Values estimated by a neural network:

Crystal; Method; Remark; Dielectric constant κ (static)
a-HfO2-ZrO2 (molar ratio 54:46); ML-r²SCAN; a learned potential made the glass; 21.5
a-(HfO2)0.472(TiO2)0.39(WO3)0.113(Sc2O3)0.026; ML-r²SCAN; a learned potential made the glass; 20.9
a-Ge39Te25Se21S15 (at.%); ML-r²SCAN; a learned potential made the glass; 15.8
a-ZnO–In2O3–Ga2O3 (69.3 mol% ZnO, 20.3 mol% In2O3, 10.5 mol% Ga2O3); ML-r²SCAN; a learned potential made the glass; 13.8
amorphous B56Si44 oxynitride with 70% N; ML-r²SCAN; a learned potential made the glass; 5.91
a-(HfO2)0.6(PbO)0.4; ML-r²SCAN; a learned potential made the glass; 21.0
a-Hf0.44Zr0.36Lu0.2O0.87N0.69; ML-r²SCAN; a learned potential made the glass; 24.6
a-Ge33As35Se32 (at.%); ML-r²SCAN; a learned potential made the glass; 16.2
amorphous B69Hf22Al9 oxynitride with 50% N; ML-r²SCAN; a learned potential made the glass; 8.7
a-(Ga2O3)0.258(ZnO)0.415(MgO)0.327; ML-r²SCAN; a learned potential made the glass; 11.3
a-Sb9Se91 (at.%); ML-r²SCAN; a learned potential made the glass; 10.9
amorphous Zn48In26Ga20Si6 oxide; ML-r²SCAN; a learned potential made the glass; 12.9
a-Nb2O5–GeO2 (80.2 mol% Nb2O5, 19.8 mol% GeO2); ML-r²SCAN; a learned potential made the glass; 21.1
a-(Ta2O5)0.417(Bi2O3)0.208(TiO2)0.333(Y2O3)0.042; ML-r²SCAN; a learned potential made the glass; 23.8
a-Ge44As8Sb13Te35 (at.%); ML-r²SCAN; a learned potential made the glass; 31.6
amorphous Hf56B30Si14 oxide; ML-r²SCAN; a learned potential made the glass; 11.4
a-Ag3Si13Sb26Se58 (at.%); ML-r²SCAN; a learned potential made the glass; 16.0
a-(SiO2)0.519(TiO2)0.4(Ta2O5)0.081; ML-r²SCAN; a learned potential made the glass; 9.6
amorphous P73Sn27 oxide; ML-r²SCAN; a learned potential made the glass; 6.73
a-Al2O3–SrO (92.3 mol% Al2O3, 7.7 mol% SrO); ML-r²SCAN; a learned potential made the glass; 8.7
a-SiO2–ZrO2 (53 mol% SiO2, 47 mol% ZrO2); ML-r²SCAN; a learned potential made the glass; 9.9
a-As17P24Se59 (at.%); ML-r²SCAN; a learned potential made the glass; 10.9
a-(PbO)0.75(HfO2)0.18(SiO2)0.07; ML-r²SCAN; a learned potential made the glass; 19.7
amorphous Si73Ca12Zn9Al6 oxide; ML-r²SCAN; a learned potential made the glass; 5.60